Surrogate-model predictions

We ran surrogate r2SCAN+rVV10 on P6/mmm VB2(10-11) on Fm-3m PrH2(111) and found that its interfacial work of separation is 2.1 J m⁻². When the Fe2B (101)/Ta2C (10-10) interface is calculated with surrogate r2SCAN+rVV10, the interfacial work of separation is 5.4 J m⁻². We ran surrogate r2SCAN+rVV10 on P63/mmc Ru(0001) on R-3m KLaO2(0001) (remark: this method failed a lab check: work of separation) and found that its interfacial work of separation is 0.6 J m⁻². We ran surrogate r2SCAN+rVV10 on the Ge (111)/Ag3PSe4 (010) interface and found that its interfacial work of separation is 1.1 J m⁻². When Cmcm TaB(010) on P213 ZrOS(110) is calculated with surrogate r2SCAN+rVV10 (remark: this method failed a lab check: work of separation), the interfacial work of separation is 2.6 J m⁻². When the NbAu2 (10-10)/Sr2Ru3O10 (10-1) interface is calculated with surrogate r2SCAN+rVV10, the interfacial work of separation is 5.2 J m⁻². We ran surrogate r2SCAN+rVV10 on Fd-3m SrPd2(100) on R-3c Zr3O(10-11) and found that its interfacial work of separation is 2.9 J m⁻². We ran surrogate r2SCAN+rVV10 on the Nb5B6 (010)/CrBr3 (0001) interface (remark: this method failed a lab check: work of separation) and found that its interfacial work of separation is 0.9 J m⁻². When the CuS (0001)/Ta2C (01-11) interface is calculated with surrogate r2SCAN+rVV10, the interfacial work of separation is 3.1 J m⁻². When the Y2BiO2 (001)/NbAu2 (10-10) interface is calculated with surrogate r2SCAN+rVV10, the interfacial work of separation is 3 J m⁻². We ran surrogate r2SCAN+rVV10 on Pm-3n Nb3Sn(111) on R-3m CdCl2(0001) (remark: this method failed a lab check: work of separation) and found that its interfacial work of separation is 0.6 J m⁻². We ran surrogate r2SCAN+rVV10 on P42/mnm TaO2(110) on P42/mnm IrO2(110) and found that its interfacial work of separation is 2.7 J m⁻². We ran surrogate r2SCAN+rVV10 on C2/m Al2O3(100) on Pnma SrSnO3(010) and found that its interfacial work of separation is 2.2 J m⁻². When the MoN (10-11)/Ba4As2O (101) interface is calculated with surrogate r2SCAN+rVV10 (remark: this method failed a lab check: work of separation), the interfacial work of separation is 1.3 J m⁻². When the IrO2 (100)/CaF2 (110) interface is calculated with surrogate r2SCAN+rVV10 (remark: this method failed a lab check: work of separation), the interfacial work of separation is 1 J m⁻². When the Pd3S (111)/RuO2 (100) interface is calculated with surrogate r2SCAN+rVV10, the interfacial work of separation is 1.8 J m⁻². We ran surrogate r2SCAN+rVV10 on the Ru5Si3 (100)/HgF2 (100) interface (remark: this method failed a lab check: work of separation) and found that its interfacial work of separation is 2.7 J m⁻². When the ErSb (100)/In4Sn3O12 (001) interface is calculated with surrogate r2SCAN+rVV10 (remark: this method failed a lab check: work of separation), the interfacial work of separation is 1.7 J m⁻². When the Co2Al9 (001)/Rh (110) interface is calculated with surrogate r2SCAN+rVV10, the interfacial work of separation is 5.6 J m⁻². When the YRh2 (100)/YP (100) interface is calculated with surrogate r2SCAN+rVV10, the interfacial work of separation is 2.1 J m⁻². When the trigonal GeO2 (01-11)/GaF3 (10-14) interface is calculated with surrogate r2SCAN+rVV10, the interfacial work of separation is 1.4 J m⁻². We ran surrogate r2SCAN+rVV10 on the LaSeF (0001)/MoSe2 (0001) interface and found that its interfacial work of separation is 0.3 J m⁻². When the Y2C (0001)/HfB2 (0001) interface is calculated with surrogate r2SCAN+rVV10, the interfacial work of separation is 4.3 J m⁻². We ran surrogate r2SCAN+rVV10 on I4/mcm Ta2Si(211) on Fm-3m Ag(100) and found that its interfacial work of separation is 2.7 J m⁻². We ran surrogate r2SCAN+rVV10 on Pd (001)/ε-TaN-structured TaN (11−20) (remark: this method has passed no lab check, and failed one on pairs that react) and found that its interfacial work of separation is 2.5 J m⁻². When the Al (111)/Ta2Si (112) interface is calculated with surrogate r2SCAN+rVV10, the interfacial work of separation is 3.7 J m⁻². We ran surrogate r2SCAN+rVV10 on the fcc Co (111)/Nb5N6 (0001) interface and found that its interfacial work of separation is 2.5 J m⁻². When the RbTmS2 (0001)/Ca3SiO (110) interface is calculated with surrogate r2SCAN+rVV10, the interfacial work of separation is 0.4 J m⁻². We ran surrogate r2SCAN+rVV10 on P213 PdGa(100) on Fm-3m KI(100) (remark: this method failed a lab check: work of separation) and found that its interfacial work of separation is 0.6 J m⁻². When Hf(0001) on TiSi2(010) (C49 structure) is calculated with surrogate r2SCAN+rVV10 (remark: this method has passed no lab check, and failed one on pairs that react), the interfacial work of separation is 3.9 J m⁻². We ran surrogate r2SCAN+rVV10 on Fm-3m Co2MnSi(110) on Fm-3m Rb2S(110) (remark: this method failed a lab check: work of separation) and found that its interfacial work of separation is 1 J m⁻². When the Bi (01-12)/HfTe2 (0001) interface is calculated with surrogate r2SCAN+rVV10, the interfacial work of separation is 0.3 J m⁻².